Estimated by a model fitted to DFT

| crystal | functional | remark | work of separation [J/m²] |
|---|---|---|---|
| P63/mmc Ti2AlN(0001) on P-3m1 Ge2As2Te5(0001) | surrogate r²SCAN+rVV10 | this method failed a lab check: work of separation | 2.38 |
| Pm-3n Nb3Ge(100) on Pm-3m PdCu3(100) | surrogate r²SCAN+rVV10 | - | 3.92 |
| cubic TaN(100) on tetragonal FeGa3(101) | surrogate r²SCAN+rVV10 | this method failed a lab check: work of separation | 2.24 |
| tetragonal CuGaSe2(101) on cubic InP(110) | surrogate r²SCAN+rVV10 | - | 0.86 |